To the reader: each result here is what a machine-learned model estimates the named functional would give, not a calculation or measurement. Some random noise has been added.

In the ML-predicted r2SCAN description of interstitial Na at the boundary between Si (110) and a film of NiP (relaxed from COD 1537574) (remark: an idealized interface), the dopant segregation energy (positive if the dopant prefers the semiconductor interior to every interface site) is about -2.4 eV.
ML-predicted r2SCAN | Zn at a site normally held by Si placed at the LaGa2-on-Si (001) interface (remark: an idealized interface) | dopant segregation energy (best interface site relative to the semiconductor interior, negative if the interface is preferred) | about -2.23 eV
In this work, the segregation energy (best interface site versus semiconductor bulk, negative values favour pile-up) for one Cr atom in an interstitial position placed at the ZrGe-on-Si (111) interface (remark: an idealized interface) at the ML-predicted r2SCAN level is -2.2 eV.
Evaluating the solute segregation energy (energy with the dopant at its preferred interface site less that with it in the semiconductor) for the Ti3Pt5/Si (110) heterointerface hosting an interstitial Zn atom (remark: an idealized interface) with ML-predicted r2SCAN gives about -1.9 eV.
For N at a site normally held by Si located at the Si (110)/YZn boundary (remark: an idealized interface), the bulk-to-interface segregation energy at the ML-predicted r2SCAN level of theory is about -4.0 eV.
When Y on SiGe (001) with the Se_Si substitutional defect at the interface (remark: an idealized interface) is treated with ML-predicted r2SCAN, the interfacial segregation energy is about -3.27 eV.
The ML-predicted r2SCAN prediction for the best-site segregation energy (interface minus semiconductor interior) of a single Na interstitial at an interface site in the HfIr3/Si (001) stack (remark: an idealized interface) is -2.2 eV.
For a single S interstitial at the plane of contact between Zr3Si2 (U3Si2 type) and Ge (110) (remark: an idealized interface), the best-site segregation energy (interface minus semiconductor interior) at the ML-predicted r2SCAN level of theory is -1.5 eV.
The solute segregation energy (energy with the dopant at its preferred interface site less that with it in the semiconductor) obtained with ML-predicted r2SCAN for a single Cl interstitial at the plane of contact between Ru and Si (111) (remark: an idealized interface) is about -3.7 eV.
In the ML-predicted r2SCAN description of the S-on-Si substitution at the Mg/Si (111) interface (remark: an idealized interface), the interface segregation energy (referenced to the dopant inside the semiconductor, negative if the best interface site attracts it) is about -1.6 eV.
For an extra Mo atom between lattice sites at the buried interface of Lu5Si3-covered Ge (001) (remark: an idealized interface), we find the ML-predicted r2SCAN interfacial segregation energy (energy at the preferred interface site, taking the semiconductor interior as zero) to be -3.3 eV.
For substitutional Mg on the Si site at the Si (001) face beneath a layer of Nb3Sn (relaxed from COD 1523423) (remark: an idealized interface), the dopant segregation energy (best interface site relative to the semiconductor interior, negative if the interface is preferred) at the ML-predicted r2SCAN level of theory is -2.70 eV.
Modelling a single N interstitial at the Si (001) face beneath a layer of YIr (relaxed from COD 1523282) (remark: an idealized interface) with ML-predicted r2SCAN, one finds that the energy of segregation (dopant at the optimal interface site minus dopant in the semiconductor) is -2.6 eV.
The short answer is that the ML-predicted r2SCAN interface segregation energy (referenced to the dopant inside the semiconductor, negative if the best interface site attracts it) for the Au_i defect at the interface between TiSi2 and Ge (110) (remark: an idealized interface) is -2.77 eV.
